A fitted model's guesses for known or invented materials.

Calculations on Cmcm BaPd(010) on Fm-3m ZrO2(111) with ML-r2SCAN+rVV10 with HSE06 band edges (remark: this method failed a lab check) yield an n-type Schottky barrier height of 0.25 eV.